* amorphous SiO2/HfO2 with an oxide layer of 50% Ba and 50% P: ML-DFT (r2SCAN) (remark: a learned potential made the glass; this method failed a lab check; the HfO2 is largely crystalline) threshold voltage shift -0.846 V